Approximate values from a learned model for known or invented materials:

| formula | space group | system | functional | frequency below which heat is carried (50%) [cm-1] |
|---|---|---|---|---|
| radium lanthanum molybdenum oxide RaLa$_{2}$MoO$_{7}$ | #14 | 300 K | ML-r²SCAN | 39.1 |
| Ag3TaO4 | C2/c | at 300 K | ML-r²SCAN | 40.0 |
| ZrSiTe$_{4}$ | #36 | 300 K | ML-r²SCAN+rVV10 | 36.5 |
| ScNbO4 | I41/amd | at 300 K | ML-r²SCAN | 101 |
| AgAlSeS | Cc | at 300 K | ML-r²SCAN | 35.2 |
| zinc thorium oxide Zn$_{2}$ThO$_{4}$ | #74 | 300 K | ML-r²SCAN | 46.0 |
| YSi$_{3}$N$_{5}$ | #19 | 300 K | ML-r²SCAN | 68.8 |
| (pentafluorophenyl)silver(I) (AgC$_{6}$F$_{5}$) | #2 | 300 K | ML-r²SCAN | 41.2 |